Values estimated by a neural network for known or invented materials:

We ran ML-r²SCAN on Ga2Cu3Pt4 (C2/m) and found that its interband ε_2 at 1.25 eV is 23.2.
We ran ML-r²SCAN on Mg2Nb (Pmmn) and found that its interband ε_2 at 1.25 eV is 33.8.
When Ni5Pt2Cu (I4/mmm) is calculated with ML-r²SCAN, the interband ε_2 at 1.25 eV is 36.3.
When Zr6NS2 (P-62m) is calculated with ML-r²SCAN, the interband ε_2 at 1.25 eV is 32.8.